Learned estimates of DFT results for possibly hypothetical materials (not simulated directly):

ML-r2SCAN run on triclinic Hf3Cu7 in No. 2 finished: K_0 = 148 GPa
ML-r2SCAN+rVV10 run on orthorhombic Y6FeCo2N3 in No. 38 finished: elastic shear modulus = 60 GPa
ML-r2SCAN+rVV10 run on triclinic B15H18N2O4Cr in No. 2 finished: hole effective mass = 27 m0
ML-r2SCAN+rVV10 run on amorphous (SnO2)0.718(Ga2O3)0.199(In2O3)0.083 (remark: a learned potential made the glass) finished: density = 6.3 g/cm^3
ML-HSE06 run on Ta(TeO3)F in Pnma finished: high-frequency relative permittivity = 4.0
an ML model of a dielectric-dependent hybrid + spin-orbit coupling run on junction between β-Ga1.5In0.5O3 and β-AlGaO3 (substrate: β-Al0.5Ga1.5O3(001)) (remark: this method failed a lab check) finished: ΔE_v (β-In0.5Ga1.5O3 relative to β-AlGaO3) = 0.3 eV
ML-r2SCAN+U run on AlMoO4 in C2/m, Al and Mo on each other's sites, charge: 0 finished: E_f (close antisite pair) = 1.3 eV
ML-r2SCAN+rVV10 run on tetragonal K4Re2OF10 in No. 139 finished: elastic shear modulus = 19 GPa
ML-r2SCAN with HSE06 band edges run on YAs/4H-SiC(000-1) Schottky contact (remark: this method failed a lab check) finished: n-SBH = 2.7 eV
ML-r2SCAN+rVV10 run on orthorhombic CsGd2Ag3Te5 in No. 63 finished: hole effective mass = 0.4 m0
ML-r2SCAN+U and HSE06 run on orthorhombic Pb2CeMnO6 in No. 36 finished: static dielectric constant = 25
ML-HSE06 run on BaPb2O5 in Pnma finished: predicted band-gap energy = 1.8 eV
ML-r2SCAN+rVV10 with HSE06 band edges run on NbBO4(110) (I4_1/amd)/K2TeBr6(111) (Fm-3m) interface finished: ΔE_v (NbBO4 relative to K2TeBr6) = -2.5 eV
ML-r2SCAN+rVV10 with HSE06 band edges run on Ti2CCl2/single-layer α-In2Se3 (octahedral In down) contact (remark: this method failed a lab check) finished: n-SBH = -0.1 eV
ML-r2SCAN+U run on tetragonal P2MoO6 in No. 136, temp. 300 K finished: monoisotopic lattice thermal conductivity = 7 W/(m·K)
ML-HSE06 run on triclinic As2TeS2(1-10) surface in No. 2, from the bulk band edges finished: valence band maximum below the vacuum level = 5.6 eV
ML-r2SCAN run on NaSr6SiAgSnS6 in Pban finished: static dielectric constant = 14
ML-r2SCAN, quasi-harmonic to first order run on orthorhombic NaHf2Sb3N6 in No. 33 finished: average linear CTE at 300 K (r2SCAN) = 7 ppm/K
ML-r2SCAN+rVV10 run on trigonal GeSi2Se6 in No. 147 finished: enthalpy of formation = -0.4 eV/atom
ML-HSE06 run on rhombohedral Ba2SeS in No. 166, substitutional I impurity at the S site (I_S) (remark: further charges may be stable) finished: transition level ε(+/0) measured from the VBM = 2.9 eV
ML-r2SCAN+D4 run on rhombohedral CsBiMoSe5 in No. 160 finished: K_0 = 20 GPa
ML-r2SCAN+rVV10 with HSE06 band edges run on SrMg2Sb2(10-11) (P-3m1)/MgTi2O5(110) (Cmcm) interface finished: ΔE_v (SrMg2Sb2 relative to MgTi2O5) = 3.9 eV
ML-r2SCAN run on tetragonal La4NiP in No. 97 finished: predicted band-gap energy = 0.0 eV
ML-r2SCAN run on hexagonal Rb2Zr21O6Cl18 in No. 189 finished: K_0 = 39 GPa